1. CCuPd (P-1): ML-r2SCAN meta-GGA mean linear CTE at room temperature 10.8 ppm/K
2. Ba9RaAgPt4 (P42/mcm): ML-r2SCAN meta-GGA mean linear CTE at room temperature 15.7 ppm/K
3. Na<sub>4</sub>P<sub>2</sub>Zn (I2<sub>1</sub>2<sub>1</sub>2<sub>1</sub>): ML-r2SCAN+rVV10, quasi-harmonic to first order direction-averaged linear expansion coefficient α<sub>L</sub>(300 K) computed with the r2SCAN functional 27.9 ppm/K
4. B<sub>3</sub>W<sub>3</sub>Zr<sub>2</sub> (P2<sub>1</sub>/m): ML-r2SCAN, quasi-harmonic to first order direction-averaged linear expansion coefficient α<sub>L</sub>(300 K) computed with the r2SCAN functional 5.1 ppm/K
5. BGa<sub>7</sub>N<sub>8</sub> (Cm): ML-r2SCAN, quasi-harmonic to first order direction-averaged linear expansion coefficient α<sub>L</sub>(300 K) computed with the r2SCAN functional 4.4 ppm/K
6. Ti5TaO12 (C2/m): ML-r2SCAN, quasi-harmonic to first order direction-averaged linear expansion coefficient α<sub>L</sub>(300 K) computed with the r2SCAN functional 9.0 ppm/K
7. SrSnSi3O9 (P-6c2): ML-r2SCAN meta-GGA mean linear CTE at room temperature 2.4 ppm/K
8. Sc2MgCo (Pmmn): ML-r2SCAN, quasi-harmonic to first order direction-averaged linear expansion coefficient α<sub>L</sub>(300 K) computed with the r2SCAN functional 12.7 ppm/K
9. BaCeO<sub>3</sub> (Imma): ML-r2SCAN meta-GGA mean linear CTE at room temperature 9.1 ppm/K
10. C<sub>2</sub>CrFe<sub>8</sub>VY<sub>8</sub> (Pmn2<sub>1</sub>): ML-r2SCAN, quasi-harmonic to first order direction-averaged linear expansion coefficient α<sub>L</sub>(300 K) computed with the r2SCAN functional 9.1 ppm/K
11. ordered SnTe<sub>1.2</sub>Se<sub>0.8</sub> (P1): ML-r2SCAN meta-GGA mean linear CTE at room temperature 13.9 ppm/K
12. LaMn<sub>2</sub>Si<sub>18</sub>Y<sub>3</sub> (Amm2): ML-r2SCAN, quasi-harmonic to first order direction-averaged linear expansion coefficient α<sub>L</sub>(300 K) computed with the r2SCAN functional 10.6 ppm/K